compound, space group, functional, CBM effective mass [mₑ]
In2LaK3O6, "P1, no. 1", ML-r²SCAN, 0.44